Machine-learning estimates, not calculations

Calculations on cubic NiSi2 (110)/cubic ScSb (100) with ML-estimated r²SCAN+rVV10 yield a work of separation (WoS) of 1.15 J/m2.
Calculations on cubic Ti3AlC (110)/orthorhombic ZrSi (001) with ML-estimated r²SCAN+rVV10 yield a work of separation (WoS) of 3.4 J/m2.
Calculations on hexagonal La10Si8O3 (10-10)/monoclinic Ta2O5 (100) with ML-estimated r²SCAN+rVV10 (remark: this method failed a lab check: work of separation) yield a work of separation (WoS) of 1.62 J/m2.
With ML-estimated r²SCAN+rVV10, we obtain for cubic LiCl (100)/orthorhombic BiF3 (010) a work of separation (WoS) of 0.45 J/m2.